Values estimated by a neural network (not calculations):

When tetragonal ordered Mg$_{0.5}$Cd$_{0.25}$Zn$_{0.25}$Te in I-4, No. 82 is calculated with ML-r2SCAN+rVV10, the mean vibrational frequency is 138 cm^-1.